Estimated by a model fitted to DFT

| Compound | Space group | Case | Method | Remark | Result |
|---|---|---|---|---|---|
| bulk 2H-WSe2 | - | P_Se substitution next to Zr in place of one W atom | ML-estimated HSE06 | - | binding energy with the Fermi level at the valence band's top 0.28 eV |
| Hf0.5Zr0.5O2 in hafnia's polar orthorhombic form, with Hf and Zr in alternate (001) planes | - | Ga_O-Li_i pair | surrogate HSE06 | - | charge-neutral pair binding energy 2.72 eV |
| polar orthorhombic HfO2 | - | hydrogen atom at an interstitial site beside an Ag_Hf substitution | ML-HSE06 | - | binding energy evaluated at the host's own trapped hole's level 0.27 eV |
| wurtzite AlN | - | Sn substituting for Al beside substitutional As on the N sublattice | ML-estimated HSE06 | - | binding energy (positive if they attract) (As_N(+1) + Sn_Al(+1) → As_N–Sn_Al(+2)) -0.42 eV |
| 4H-SiC | - | Pd_Si-Si_C pair | ML-estimated HSE06 | shallow levels aren't counted | location of ε(-1/-2) above the valence band edge 2.69 eV |
| wurtzite GaN | P63mc | nearest-neighbour pair of a single N interstitial and the Sc_Ga substitutional defect | ML-predicted HSE06 | - | binding energy (attraction positive) for Sc_Ga(0) + N_i(+1) → Sc_Ga–N_i(+1) 0.21 eV |
| CuAu-type InGaAs2 | - | Zr_In-V_As complex, an ordered alloy | surrogate HSE06 | shallow levels aren't counted | location of ε(+2/+1) above the valence band edge 0.45 eV |
| monoclinic ZrO2 | - | W on Zr's site next to interstitial H | ML-predicted HSE06 | - | charge-conserving binding energy for W_Zr(-1) + H_i(-1) + e⁻ → W_Zr–H_i(-3) 0.11 eV |
| zircon, ZrSiO4 | - | Nb replacing a Si atom next to a F interstitial | estimated HSE06 | - | stabilization energy of the pair in Nb_Si(0) + F_i(-1) → Nb_Si–F_i(-1) 0.69 eV |
| rhombohedral LaAlO3 | R-3c | nearest-neighbour pair of Mg occupying one Al site and the Li_i defect | ML-estimated HSE06 | - | association energy for Mg_Al(-1) + Li_i(+1) → Mg_Al–Li_i(0) 0.27 eV |
| InGaZnO4 | P2/m | As occupying one In site adjacent to a vacant O site, an ordered alloy | ML-predicted HSE06 | - | Fermi-level-dependent binding energy at the valence band's top -0.79 eV |
| rutile SnO2 | P42/mnm | nearest-neighbour configuration of Ta occupying one Sn site and a single P atom replacing O | ML-HSE06 | shallow levels aren't counted | transition level for +1/0 relative to the VBM 1.77 eV |
| rock-salt MgO | - | H at an interstitial site with an extra C atom between lattice sites as its nearest neighbour | ML-estimated HSE06 | shallow levels aren't counted | transition level below conduction band (0/-1) 1.83 eV |
| argutite (GeO2) | - | Ag on Ge's site next to Ga on Ge's site | ML-predicted HSE06 | - | complex binding energy for total charge 0 0.66 eV |
| sapphire (Al2O3) | - | Be on Al's site next to interstitial Li | ML-HSE06 | - | neutral binding energy 7.91 eV |
| TiO2 | - | interstitial Mo atom [+2], anatase | ML-predicted r2SCAN | - | kinetic barrier to long-range diffusion 1.48 eV |